## AgErPb (space group F-43m)
ML-DFT (r2SCAN) results
bulk modulus: 72 GPa

## Ge8Ni8RhSc4Y (space group Immm)
ML-DFT (r2SCAN) results
bulk modulus: 143 GPa

## Mg2HfZr3N6 (space group Cmmm)
ML-DFT (r2SCAN) results
bulk modulus: 229 GPa

## Al2Ga3N5 (space group P63mc)
ML-DFT (r2SCAN) results
bulk modulus: 204 GPa